ML estimates for known or invented materials

double-layer VRuSe4 / ML-r2SCAN+rVV10 (remark: this method failed a lab check) / work of separation W_sep 0.376 J m-2
bilayer NaI(F2O)2 / ML-r2SCAN+rVV10 (remark: this method failed a lab check) / work of separation W_sep 0.295 J m-2
double-layer PTeO4(OH) / ML-r2SCAN+rVV10 (remark: this method failed a lab check) / work of separation W_sep 0.359 J m-2
double-layer Ta3Br8 / ML-r2SCAN+rVV10 (remark: this method failed a lab check) / work of separation W_sep 0.238 J m-2
bilayer CrOBr / ML-r2SCAN+rVV10 (remark: this method failed a lab check) / work of separation W_sep 0.251 J m-2
double-layer AcTe2S / ML-r2SCAN+rVV10 (remark: this method failed a lab check) / work of separation W_sep 0.367 J m-2
double-layer CdAs2O4 / ML-r2SCAN+rVV10 (remark: this method failed a lab check) / work of separation W_sep 0.344 J m-2
bilayer WSe2 / ML-r2SCAN+rVV10 (remark: this method failed a lab check) / work of separation W_sep 0.350 J m-2
double-layer CaPS3 / ML-r2SCAN+rVV10 (remark: this method failed a lab check) / work of separation W_sep 0.203 J m-2
double-layer VRhS4 / ML-r2SCAN+rVV10 (remark: this method failed a lab check) / work of separation W_sep 0.372 J m-2
double-layer NbCoS4 / ML-r2SCAN+rVV10 (remark: this method failed a lab check) / work of separation W_sep 0.347 J m-2
double-layer TaS2Cl2 / ML-r2SCAN+rVV10 (remark: this method failed a lab check) / work of separation W_sep 0.228 J m-2
double-layer Nb2PdTe6 / ML-r2SCAN+rVV10 (remark: this method failed a lab check) / work of separation W_sep 0.360 J m-2
bilayer V2Se / ML-r2SCAN+rVV10 (remark: this method failed a lab check) / work of separation W_sep 0.489 J m-2
double-layer SrO / ML-r2SCAN+rVV10 (remark: this method failed a lab check) / work of separation W_sep 0.398 J m-2
double-layer FeCl3 / ML-r2SCAN+rVV10 (remark: this method failed a lab check) / work of separation W_sep 0.192 J m-2
double-layer Ta2CS2 / ML-r2SCAN+rVV10 (remark: this method failed a lab check) / work of separation W_sep 0.385 J m-2
bilayer TaIrSe4 / ML-r2SCAN+rVV10 (remark: this method failed a lab check) / work of separation W_sep 0.340 J m-2
bilayer TiCl3 (group 151) / ML-r2SCAN+rVV10 (remark: this method failed a lab check) / work of separation W_sep 0.187 J m-2
double-layer SrGe2N2H10 / ML-r2SCAN+rVV10 (remark: this method failed a lab check) / work of separation W_sep 0.337 J m-2
double-layer B2S2O9 / ML-r2SCAN+rVV10 (remark: this method failed a lab check) / work of separation W_sep 0.239 J m-2
bilayer AuAgI4 / ML-r2SCAN+rVV10 (remark: this method failed a lab check) / work of separation W_sep 0.264 J m-2
bilayer PbBi2S4 / ML-r2SCAN+rVV10 (remark: this method failed a lab check) / work of separation W_sep 0.280 J m-2
bilayer Hf3Se2 / ML-r2SCAN+rVV10 (remark: this method failed a lab check) / work of separation W_sep 0.502 J m-2
double-layer ScAgP2Se6 / ML-r2SCAN+rVV10 (remark: this method failed a lab check) / work of separation W_sep 0.253 J m-2
bilayer SnF4 / ML-r2SCAN+rVV10 (remark: this method failed a lab check) / work of separation W_sep 0.472 J m-2
double-layer BiSCl / ML-r2SCAN+rVV10 (remark: this method failed a lab check) / work of separation W_sep 0.274 J m-2
bilayer VBr2 / ML-r2SCAN+rVV10 (remark: this method failed a lab check) / work of separation W_sep 0.205 J m-2
double-layer FeCoS4 / ML-r2SCAN+rVV10 (remark: this method failed a lab check) / work of separation W_sep 0.682 J m-2
double-layer TaMnS4 / ML-r2SCAN+rVV10 (remark: this method failed a lab check) / work of separation W_sep 0.329 J m-2
double-layer NbTeI / ML-r2SCAN+rVV10 (remark: this method failed a lab check) / work of separation W_sep 0.288 J m-2
double-layer PbBi2Te2S2 / ML-r2SCAN+rVV10 (remark: this method failed a lab check) / work of separation W_sep 0.291 J m-2